Output of a DFT surrogate for known or invented materials (not first-principles results):

crystal, symmetry, system, functional, remark, result
NASICON-type As3Hf2NaO12, -, carbon replacing oxygen, ML-HSE06, further charges may be stable, (+/0) donor level above the valence band 3.50 eV
lutetium oxide fluoride (LuOF), "P4/nmm, No. 129", -, ML-HSE06, -, high-frequency dielectric constant 3.19